| Crystal | Functional | Remark | Ideal work of separation [J/m²] |
|---|---|---|---|
| Fm-3m CaS(100) on P63mc CdBr2(0001) [4H polytype] | ML-r2SCAN+rVV10 | this method failed a lab check | 0.2 |